Approximate values: calculated results with some random noise added.

Applied to the interface between crystalline WZrC₂ and a-ZrO₂, interfacial oxygen 2 nm⁻² (remark: a learned potential made the glass), approximate r²SCAN gives the work of separation W_sep without relaxation as 4.15 J/m2.
What does approximate r²SCAN give for the work of separation W_sep without relaxation of the interface between crystalline Ta₃MoN₄ and a-HfSiO₄ (remark: a learned potential made the glass)? 0.70 J/m2.
The short answer is that the approximate r²SCAN work of separation W_sep without relaxation for crystalline AlW on amorphous Al2O3 with 4.5 O/nm² between them (remark: a learned potential made the glass) is about 2.87 J/m2.
The predicted ideal work of separation (unrelaxed) for monolayer MoS2 on Zn(0001), using approximate r2SCAN+rVV10, is about 0.8 J/m2.
Estimated ideal work of separation (unrelaxed) for an Y(0001) contact to ML phosphorene (remark: the sheet didn't stay whole) (approximate r2SCAN+rVV10): 3.68 J/m2.
Property: ideal work of separation (unrelaxed); system: monolayer GaTe on Al(100); approximate r2SCAN+rVV10 value: about 0.64 J/m2.
In approximate r²SCAN, the work of separation W_sep without relaxation associated with crystalline Mo3ZrN4 on amorphous Al2O3 with 2 O/nm² between them (remark: a learned potential made the glass) is 3.60 J/m2.
Property: ideal work of separation (unrelaxed); system: a Rh(110) contact to ML ZrNCl; approximate r2SCAN+rVV10 value: about 0.5 J/m2.
Entry for an Ir(100) contact to ML MoSi₂N₄: approximate r2SCAN+rVV10 ideal work of separation (unrelaxed) = about 0.32 J/m2.
Q: What is the approximate r²SCAN work of separation W_sep without relaxation for the interface between TiY and a-Al₂O₃ (remark: a learned potential made the glass)? A: 4.03 J/m2.
Next is the interface between crystalline Mo₃TiN₄ and a-Al₂O₃, interfacial oxygen 7 nm⁻² (remark: a learned potential made the glass), where approximate r²SCAN puts the work of separation W_sep without relaxation at about 3.24 J/m2.
Our approximate r²SCAN estimate of the work of separation W_sep without relaxation for the interface between crystalline W₃TiN₄ and a-Al₂O₃, interfacial oxygen 4.5 nm⁻² (remark: a learned potential made the glass) is about 3.0 J/m2.
Approximate r²SCAN predicts the work of separation W_sep without relaxation for the interface between crystalline V₃ZrC₄ and a-Al₂O₃ (remark: a learned potential made the glass) to be about 0.84 J/m2.
Density functional theory with approximate r2SCAN+rVV10 puts the ideal work of separation (unrelaxed) for a Sb(01-12) contact to ML WSSe (S side down) at about 0.54 J/m2.
With the approximate r2SCAN+rVV10 functional, the ideal work of separation (unrelaxed) for a Ru(10-10) contact to ML SnO (remark: the sheet didn't stay whole) works out to 2.69 J/m2.
We consider a TaN(110) contact to ML HfS₂, for which the approximate r2SCAN+rVV10 ideal work of separation (unrelaxed) is about 1.35 J/m2.
Estimated work of separation W_sep without relaxation for the interface between crystalline TaAlN₂ and a-ZrO₂, interfacial oxygen 4.5 nm⁻² (remark: a learned potential made the glass) (approximate r²SCAN): about 5.94 J/m2.
